{"compound": "MoOS", "space_group": "P-3m1, trigonal", "method": "ML-r2SCAN+rVV10 shifted to the HSE06 gap", "limiting efficiency of a 0.5-micrometre-thick solar cell based on the direct absorption spectrum [%]": 9.7}
{"compound": "VTiO3", "space_group": "Cc, monoclinic", "method": "ML-r2SCAN+U", "energy of the lowest non-ferromagnetic order relative to the ferromagnetic state [meV per magnetic atom]": -78}
{"compound": "Ba2RhPd3Au4", "space_group": "P-4m2, tetragonal", "method": "ML-DFT (r2SCAN)", "E_coh [eV atom⁻¹]": 3.97}
{"compound": "Li4Ag3As3Se6S2", "space_group": "C2/c", "method": "ML-DFT (r2SCAN)", "polaron-renormalized hole effective mass [m_0]": 1.06}
{"compound": "Ca3InAl3Ge2", "space_group": "P-62m", "method": "ML-DFT (r2SCAN)", "tensile modulus [GPa]": 93}
{"compound": "K2RbNbTe4", "space_group": "I-42m, tetragonal", "method": "ML-r2SCAN+rVV10", "electron effective mass along c [m_0]": 0.86}
{"compound": "YTi4In5", "space_group": "P4/mmm", "method": "ML-DFT (r2SCAN)", "speed of sound (transverse waves) [km/s]": 2.81}
{"compound": "Ga2Te3", "space_group": "Pmmn, orthorhombic", "method": "ML-optB86b-vdW", "magnetization M [μB per atom]": 0.000}